Estimated by a model fitted to DFT

## tetragonal HfO4Si (I4_1/amd), tin at the hafnium position adjacent to molybdenum at the silicon position
estimated HSE results
remark: shallow levels aren't counted
(2+/+) charge transition level above the VBM: 2.97 eV

## monoclinic ordered Hf0.5Zr0.5O2 (Pc), interstitial fluorine atom adjacent to a vacant hafnium site, ordered alloy phase
ML-predicted HSE results
remark: shallow levels aren't counted
(-/3-) charge transition level above the VBM: 1.97 eV

## 4H-CSi, palladium at the carbon position adjacent to oxygen at the carbon position
ML-predicted HSE results
remark: shallow levels aren't counted
(+/0) charge transition level above the VBM: 1.68 eV

## diamond cubic Si (Fd-3m), interstitial Cl next to interstitial Co
surrogate HSE results
remark: shallow levels aren't counted
(2+/+) charge transition level above the VBM: 0.57 eV

## orthorhombic HfO2 (Pca2_1), iodine at the oxygen position adjacent to beryllium at the hafnium position
ML-HSE results
remark: shallow levels aren't counted
(3+/+) charge transition level above the VBM: 1.3 eV

## alpha-quartz O2Si, sulfur at the oxygen position adjacent to hafnium at the silicon position
ML-predicted HSE results
remark: shallow levels aren't counted
(3+/2+) charge transition level above the VBM: 0.47 eV

## CuAu-I ordered In0.5Ga0.5As (P-4m2), niobium at the gallium position adjacent to carbon at the indium position, ordered alloy phase
surrogate HSE results
remark: shallow levels aren't counted
(3+/+) charge transition level above the VBM: 0.04 eV

## rutile O2Ti, tin at the titanium position adjacent to phosphorus at the titanium position
ML-estimated HSE results
remark: shallow levels aren't counted
(+/-) charge transition level above the VBM: 3.06 eV

## zinc blende Si0.5Ge0.5, interstitial lithium atom adjacent to a vacant germanium site, ordered alloy phase
estimated HSE results
remark: shallow levels aren't counted
(-/2-) charge transition level above the VBM: 0.74 eV

## α-Al2O3 (R-3c), interstitial iron atom adjacent to germanium at the aluminum position
estimated HSE results
remark: shallow levels aren't counted
(4+/3+) charge transition level above the VBM: 0.97 eV

## wurtzite GaN (P63mc), interstitial Cr next to interstitial Ga
ML-HSE results
remark: shallow levels aren't counted
(5+/4+) charge transition level above the VBM: 0.62 eV

## cubic BN (F-43m), magnesium at the boron position adjacent to gallium at the boron position
ML-HSE results
remark: shallow levels aren't counted
(+/0) charge transition level above the VBM: 0.29 eV

## α-Ge, substitutional zinc atom adjacent to a substitutional zinc atom
ML-predicted HSE results
remark: shallow levels aren't counted
(3-/4-) charge transition level above the VBM: 0.7 eV

## baddeleyite (O2Zr), tantalum at the zirconium position adjacent to rhenium at the zirconium position
ML-HSE results
remark: shallow levels aren't counted
(-/2-) charge transition level above the VBM: 4.88 eV

## cubic BAs (F-43m), As on B's site next to Zr on B's site
ML-HSE results
remark: shallow levels aren't counted
(2+/+) charge transition level above the VBM: 0.78 eV

## hexagonal La2O3 (P-3m1), interstitial Fe next to interstitial Fe
ML-HSE results
remark: shallow levels aren't counted
(+/0) charge transition level above the VBM: 3.48 eV